{"compound": "trigonal Mg3TiO5", "space_group": "P3", "system": "single Ti ↔ Mg site swap, charge: 0", "method": "ML-r²SCAN", "antisite pair formation energy (nearby sites) [eV]": 0.46}
{"compound": "cubic Fr2LiLuI6", "space_group": "Fm-3m", "system": "single I ↔ Fr site swap, charge: 0", "method": "ML-r2SCAN+rVV10", "antisite pair formation energy (nearby sites) [eV]": 3.65}